Learned estimates of DFT results for known or invented materials (not simulated directly):

Formula & Functional & Remark & Metal gate effective work function [eV] \\
\hline
CoRh/HfO$_{2}$ interface & ML-DFT-r2SCAN & a learned potential made the glass; this method failed a lab check & 4.6 \\